Task: estimate the ML-r2SCAN result for MgPd12Ag3 (space group P4/mmm).
Answer: shear modulus 45.7 GPa

Task: estimate the ML-r2SCAN result for amorphous Sn40Sb28Hf19Al13 oxide (remark: a learned potential made the glass).
Answer: static dielectric constant 14.3